compound; space group; system; functional; remark; result
film of ScPd₃ (100) on Ca₃PN (110); -; -; ML-r2SCAN+rVV10 with HSE06 band edges; this method failed a lab check; n-type barrier height 1.25 eV
PrHoSiO4Te; Pbcm; -; ML-HSE06; 4f levels left out; estimated band gap 2.83 eV
CuBe₂GaTe₄; I4̄2m, no. 121; temperature: 300; ML-r2SCAN; -; direction-averaged phonon thermal conductivity of the isotopically pure crystal at 300 K from the Boltzmann transport equation with r2SCAN 22.3 W/m·K
In₂GaCrO₆; R3, no. 146; -; ML-HSE06; -; estimated band gap 3.30 eV
Re3Tc2H10O2F2; P-1; -; ML-HSE06; -; estimated band gap 0.99 eV
film of Au (111) on CaSnF₆ (011̄2); -; -; ML-r2SCAN+rVV10 with HSE06 band edges; this method failed a lab check; n-type barrier height 1.72 eV
rhombohedral LaAlO₃ (112̄0) covered by TiSi₂ (010) [Fddd]; -; -; ML-r2SCAN+rVV10; this method failed a lab check; work of separation per unit area 1.55 J/m2
amorphous Si68Al27Y5 oxide; -; -; ML-r2SCAN; a learned potential made the glass; per-atom formation energy -3.00 eV atom⁻¹
aluminum; P6₃/mmc, no. 194; isolated Se solute atom; ML-r2SCAN; -; enthalpy of dissolution of the solute from its elemental form 0.98 eV
TiAg₉Sb₂; P4/mmm, no. 123; -; ML-r2SCAN; -; ΔE_f 0.02 eV atom⁻¹
Sr4BiP2; I-42d; P and Bi on each other's sites, charge: 0; ML-r2SCAN; -; energy cost of swapping two nearby atoms 0.18 eV
amorphous In71Sn12Al9Ga8 oxide; -; -; ML-r2SCAN+rVV10; a learned potential made the glass; energy of formation ΔE_f -1.92 eV atom⁻¹
amorphous Co74Zr18Ta8; -; -; ML-r2SCAN; "a learned potential made the glass; the modulus is about 15% above a fully relaxed glass's"; elastic modulus (E) 137 GPa
amorphous Si₀.₅₈Ca₀.₂₄B₀.₁₈OxNy (N/(N+O) = 0.43); -; -; ML-r2SCAN with HSE06's shift; "a learned potential made the glass; this method failed a lab check"; estimated optical gap E_opt from Tauc extrapolation 5.20 eV
LuYAl₂O₆; Pmc2₁, no. 26; -; ML-r2SCAN; without LO-TO splitting; highest Γ-point phonon frequency 742 cm⁻¹
Ca₂GdW₂O₈(AsO₄); I4₁/a, no. 88; -; ML-r2SCAN; -; effective mass (holes) 8.7 m0
Co₂Nb₄S₁₃; P2₁/m, no. 11; -; ML-r2SCAN+rVV10; -; shear modulus G 27.5 GPa
Ca₂Zn₃Ga₄Si; P4̄m2, no. 115; -; ML-r2SCAN; -; shear modulus G 35.4 GPa
amorphous Al0.6Ti0.4O1.7 on GaN; -; -; ML-r2SCAN with hybrid band edges; "a learned potential made the glass; this method failed a lab check"; conduction band offset E_c(Al₀.₆Ti₀.₄O₁.₇) − E_c(GaN) 1.44 eV
CeUO₅; C2/c, no. 15; -; ML-HSE06 with spin-orbit coupling where it matters, over all directions; -; conduction-band effective mass 20.5 m0
Yb₉Sc₉Bi₆As₂Ru₆; P2/m, no. 10; -; ML-r2SCAN+rVV10; -; ΔE_f -0.82 eV atom⁻¹
Tm₃Ni₆In₂; Im3̄m, no. 229; -; ML-r2SCAN; 4f levels left out; estimated band gap 0.00 eV
amorphous Mo64Zr18Sc13Y5 oxynitride with 13% N; -; -; ML-r2SCAN with HSE06's shift; "a learned potential made the glass; this method failed a lab check"; estimated optical gap E_opt from Tauc extrapolation 3.60 eV
Ba₄Ca₂Si₉O₂₄; C2/m, no. 12; temperature: 300; ML-r2SCAN; -; direction-averaged phonon thermal conductivity of the isotopically pure crystal at 300 K from the Boltzmann transport equation with r2SCAN 1.88 W/m·K
NaCr₂NbO₈; I4̄m2, no. 119; -; ML-r2SCAN; -; conduction-band effective mass 2.08 m0
Rb₄CaBiI₃; P4/nmm, no. 129; -; ML-r2SCAN+rVV10; -; estimated band gap 1.34 eV
Ru₂RhGa₃; P4/mmm, no. 123; (1 0 0) surface plane; ML-r2SCAN; -; E_vac − E_F 4.35 eV
VCr₃Al₂C₂; P3m1, no. 156; neutral Cr vacancy (Vac_{Cr}), Cr-rich; ML-r2SCAN; -; E_f 2.17 eV
interface of GaAs with InP₀.₉₃₇₅As₀.₀₆₂₅, (001) orientation, at the in-plane lattice constant of InP; -; -; ML-HSE06+SOC; this method failed a lab check; conduction band offset E_c(InAs₀.₀₆₂₅P₀.₉₃₇₅) − E_c(GaAs) 0.06 eV
Be₄SeS₃; P4̄3m, no. 215; interstitial H (Hᵢ); ML-HSE06; further charges may be stable; (+/0) CTL above the VBM 2.13 eV
amorphous Ti46Al37Hf17 oxide; -; -; ML-r2SCAN+rVV10; a learned potential made the glass; density 4.83 g cm⁻³
Ce₃Pd₄Si₄; Immm, no. 71; -; ML-r2SCAN; -; estimated band gap 0.00 eV